ML estimates for real and hypothetical materials

ML-r2SCAN with HSE06 band edges run on tetragonal BaSr3SbAsO in #107, fluorine dopant on an oxygen site (FO), Δμ at the growth limit of lowest defect ΔH_f (remark: further charges may be stable) finished: formation energy with Fermi level in mid gap = -0.48 eV
ML-r2SCAN with HSE06 band edges run on tetragonal CZGeS in #121, hydrogen at an interstitial site (H(i)), Δμ at the growth limit of lowest defect ΔH_f (remark: further charges may be stable) finished: formation energy with Fermi level in mid gap = 1.87 eV
ML-r2SCAN with HSE06 band edges run on tetragonal La2Sn2O2TeSe in #99, tin-site vacancy (VSn), Δμ at the growth limit of lowest defect ΔH_f (remark: further charges may be stable) finished: formation energy with Fermi level in mid gap = -0.28 eV
ML-r2SCAN with HSE06 band edges run on tetragonal zinc germanium diarsenide in #122, thulium dopant on a zinc site (TmZn), Δμ at the growth limit of lowest defect ΔH_f (remark: further charges may be stable) finished: formation energy with Fermi level in mid gap = 2.32 eV